Surrogate-model predictions

1. Bi<sub>2</sub>Ru<sub>2</sub>O<sub>7</sub>(111) (Fd-3m)/Li<sub>2</sub>Se(111) (Fm-3m): ML-r²SCAN+rVV10 (remark: this method failed a lab check: work of separation) work of separation W<sub>sep</sub> 0.7 J m-2
2. P63/mmc VP(10-10) on I4/mcm Co2B(211): ML-r²SCAN+rVV10 work of separation W<sub>sep</sub> 3.5 J m-2
3. IrO<sub>2</sub>(101) (P4<sub>2</sub>/mnm)/SrMg<sub>2</sub>As<sub>2</sub>(10-11) (P-3m1): ML-r²SCAN+rVV10 (remark: this method failed a lab check: work of separation) work of separation W<sub>sep</sub> 1.7 J m-2
4. CoGa(110) (Pm-3m)/LaVO<sub>4</sub>(010) (P2<sub>1</sub>/c): ML-r²SCAN+rVV10 (remark: this method failed a lab check: work of separation) work of separation W<sub>sep</sub> 0.7 J m-2
5. PaIr<sub>3</sub>(111) (Pm-3m)/HoHg(111) (Pm-3m): ML-r²SCAN+rVV10 work of separation W<sub>sep</sub> 3.3 J m-2
6. TaN-terminated Ta<sub>2</sub>N(−12−11) (ε-Fe2N structure)–Ir(001) interface: ML-r²SCAN+rVV10 (remark: this method has passed no lab check, and failed one on pairs that react) work of separation W<sub>sep</sub> 6 J m-2
7. C-terminated WC(0001) (tungsten carbide structure)–Be(0001) interface: ML-r²SCAN+rVV10 (remark: this method has passed no lab check, and failed one on pairs that react) work of separation W<sub>sep</sub> 6 J m-2
8. Fm-3m Ag(110) on Pm-3n V3Ge(110): ML-r²SCAN+rVV10 work of separation W<sub>sep</sub> 3 J m-2
9. LaP(100) (Fm-3m)/Sm<sub>2</sub>O<sub>2</sub>Se(01-11) (P-3m1): ML-r²SCAN+rVV10 work of separation W<sub>sep</sub> 0.7 J m-2
10. Fm-3m Cu(100) on R-3m KLaTe2(10-14): ML-r²SCAN+rVV10 (remark: this method failed a lab check: work of separation) work of separation W<sub>sep</sub> 1 J m-2
11. MoO<sub>2</sub>(101) (P4<sub>2</sub>/mnm)/PdSi(011) (Pnma): ML-r²SCAN+rVV10 work of separation W<sub>sep</sub> 1.8 J m-2
12. C(111) (diamond structure)–NiAl(110) interface: ML-r²SCAN+rVV10 (remark: this method failed its lab check) work of separation W<sub>sep</sub> 1.2 J m-2